{"compound": "Sc3SbO2(103) surface", "space_group": "No. 71", "method": "ML-r2SCAN+rVV10", "surface energy per unit area [J m-2]": 0.8}
{"compound": "Ba3Hf3In2(041) surface", "space_group": "No. 63", "method": "ML-DFT-r2SCAN", "surface energy per unit area [J m-2]": 0.5}
{"compound": "Mg2MnCoTc2", "space_group": "Pmmn", "system": "(001) surface", "method": "ML-DFT-r2SCAN", "surface energy per unit area [J m-2]": 1.1}
{"compound": "Gd4N2Se3(20-1) surface", "space_group": "No. 12", "method": "ML-DFT-r2SCAN", "surface energy per unit area [J m-2]": 0.6}
{"compound": "AuAlWO6(001) surface", "space_group": "No. 1", "method": "ML-DFT-r2SCAN", "surface energy per unit area [J m-2]": 0.7}
{"compound": "Hf3ZrSb2", "space_group": "Immm", "system": "(101) surface", "method": "ML-DFT-r2SCAN", "surface energy per unit area [J m-2]": 1.5}
{"compound": "CaMg8Mn4(101) surface", "space_group": "No. 139", "method": "ML-DFT-r2SCAN", "surface energy per unit area [J m-2]": 1.0}
{"compound": "SrZn2AlGe", "space_group": "I4mm", "system": "(112) surface", "method": "ML-DFT-r2SCAN", "surface energy per unit area [J m-2]": 0.9}